Machine-learning estimates, not calculations

At the estimated r²SCAN+rVV10 level, the PaN(100) (Fm3̄m)/W₂C(111) (Pbcn) interface shows an ideal work of separation of 3.5 J/m2.
According to estimated r²SCAN+rVV10, the Ag(111) (Fm3̄m)/Co₂MnSi(211) (Fm3̄m) interface has an ideal work of separation of 2.61 J/m2.
According to estimated r²SCAN+rVV10, the TiAl(001) (P4/mmm)/TiSi(210) (Pnma) interface has an ideal work of separation of 3.95 J/m2.
At the estimated r²SCAN+rVV10 level, Cr(110) on Ti5Si3(10−10) (Mn5Si3 structure) (remark: this method has passed no lab check, and failed one on pairs that react) shows an ideal work of separation of 4.51 J/m2.
At the estimated r²SCAN+rVV10 level, the PtAl(100) (P2₁3)/Cu(100) (Fm3̄m) interface shows an ideal work of separation of 3.25 J/m2.
At the estimated r²SCAN+rVV10 level, the TaB₂(0001) (P6/mmm)/SnTe(111) (Fm3̄m) interface (remark: this method failed a lab check: work of separation) shows an ideal work of separation of 2.49 J/m2.
At the estimated r²SCAN+rVV10 level, the MoO₂(001) (P4₂/mnm)/La₂O₂Se(0001) (P3̄m1) interface (remark: this method failed a lab check: work of separation) shows an ideal work of separation of 1.43 J/m2.
According to estimated r²SCAN+rVV10, the Pt(110) (Fm3̄m)/CdS(110) (F4̄3m) interface (remark: this method failed a lab check: work of separation) has an ideal work of separation of 1.87 J/m2.
According to estimated r²SCAN+rVV10, the Ba₂ZnSb₂(011) (Ibam)/BaPdS₂(110) (Cmcm) interface has an ideal work of separation of 0.71 J/m2.
According to estimated r²SCAN+rVV10, the Ba₂Nb₅O₉(001) (P4/mmm)/Pd₂B(010) (Pnnm) interface has an ideal work of separation of 1.43 J/m2.
At the estimated r²SCAN+rVV10 level, R-3m RbNdSe2(10-11) on P21/c HfO2(10-1) shows an ideal work of separation of 0.88 J/m2.
At the estimated r²SCAN+rVV10 level, P4/nmm SrHCl(001) on Pmna PdP2O6(010) shows an ideal work of separation of 0.45 J/m2.
At the estimated r²SCAN+rVV10 level, P63/mmc Pt2B(10-10) on Pm-3m YAg(111) shows an ideal work of separation of 3.39 J/m2.
At the estimated r²SCAN+rVV10 level, the Nb₄N₅(100) (I4/m)/W(110) (Im3̄m) interface shows an ideal work of separation of 3.53 J/m2.
At the estimated r²SCAN+rVV10 level, the KF(100) (Fm3̄m)/AlP(110) (F4̄3m) interface shows an ideal work of separation of 0.63 J/m2.
According to estimated r²SCAN+rVV10, the ZnSnF₆(011̄2) (R3̄)/CaS(100) (Fm3̄m) interface has an ideal work of separation of 0.49 J/m2.
According to estimated r²SCAN+rVV10, Pnnm Ti2Se(110) on P63/mmc Zn(0001) has an ideal work of separation of 2.34 J/m2.
At the estimated r²SCAN+rVV10 level, the Pt₃Ge(112) (I4/mcm)/Hf₃AlN(010) (Cmcm) interface shows an ideal work of separation of 5.73 J/m2.
At the estimated r²SCAN+rVV10 level, the PdCoO₂(0001) (R3̄m)/AuZn(111) (Pm3̄m) interface shows an ideal work of separation of 3.77 J/m2.
At the estimated r²SCAN+rVV10 level, CoAl(110) on GaN(101̄0) (remark: this method failed its lab check) shows an ideal work of separation of 2.22 J/m2.
According to estimated r²SCAN+rVV10, the KAuO₂(011) (Pmmm)/YSF(0001) (P6₃/mmc) interface has an ideal work of separation of 0.89 J/m2.
At the estimated r²SCAN+rVV10 level, the HfB₁₂(111) (Fm3̄m)/NbSb₂(001) (C2/m) interface shows an ideal work of separation of 4.1 J/m2.
According to estimated r²SCAN+rVV10, the NiSi(001) (Pnma)/ZrS₂(0001) (P3̄m1) interface (remark: this method failed a lab check: work of separation) has an ideal work of separation of 0.88 J/m2.
At the estimated r²SCAN+rVV10 level, the Rb₂CaH₄(001) (I4/mmm)/BaAgP(101̄0) (P6₃/mmc) interface shows an ideal work of separation of 0.66 J/m2.
According to estimated r²SCAN+rVV10, the GaTe(201̄) (C2/m)/AgBr(110) (Fm3̄m) interface has an ideal work of separation of 0.32 J/m2.
At the estimated r²SCAN+rVV10 level, Al(111) on brookite-structured TiO₂(001) (remark: this method failed a lab check: a work of adhesion's change between two substrates) shows an ideal work of separation of 1.27 J/m2.
According to estimated r²SCAN+rVV10, the Bi₄Se₃(0001) (R3̄m)/ZnTe(111)B (F4̄3m) interface (remark: this method failed a lab check: work of separation) has an ideal work of separation of 0.4 J/m2.
At the estimated r²SCAN+rVV10 level, the NbSe₂(0001) (P6₃/mmc)/Ca₄As₂O(101) (I4/mmm) interface (remark: this method failed a lab check: work of separation) shows an ideal work of separation of 0.93 J/m2.
According to estimated r²SCAN+rVV10, P-6m2 ZrTe(11-20) on Cmce Ga(100) has an ideal work of separation of 1.34 J/m2.
At the estimated r²SCAN+rVV10 level, the ZrPtGe(101) (Pnma)/Ti₃Al(0001) (P6₃/mmc) interface shows an ideal work of separation of 3.94 J/m2.
According to estimated r²SCAN+rVV10, the TaB(001) (Cmcm)/SrAgP(101̄0) (P6₃/mmc) interface (remark: this method failed a lab check: work of separation) has an ideal work of separation of 1.89 J/m2.
According to estimated r²SCAN+rVV10, the SnTe(100) (Fm3̄m)/B₄C(010) (Cm) interface has an ideal work of separation of 2.82 J/m2.